Rough figures, taken from calculations and perturbed at random.

For Sn_Ge at the GaAs/Ge(110) heterointerface (1.46·10¹⁴ at./cm²), the energy relative to the main interface site (in place of Ge, in the interior of Ge) at the approximate HSE level of theory is about 0.09 eV.
What does approximate r²SCAN give for the transition level above valence band (+1/0) of the Sc(Si)–Sc(Si) complex in 4H-silicon carbide (remark: at or just beyond a band edge in HSE06)? about -0.44 eV.
The short answer is that the approximate r²SCAN+rVV10 with HSE06 band edges conduction offset (film less substrate) for Pm-3m CsHgF3(100) on P-62m NaO(10-10) is -2.91 eV.
Checked the approximate PBE0 transition level above valence band (+4/+3) for C on O's site next to interstitial F in monoclinic ZrO2 (P21/c) (remark: C_O–F_i(+4) can rearrange into a lower defect; C_O–F_i(+3) can rearrange into a lower defect; C_O–F_i can rearrange into a lower defect) and got about 2.48 eV.
The segregation energy at the deepest site obtained with approximate r²SCAN for Au in Ru at 900 K is -1.0 eV.
[approximate HSE] The transition level below conduction band (+2/+1) for Lu on Hf's site next to Ti on Hf's site in monoclinic HfO2 (P21/c) is 5.44 eV.
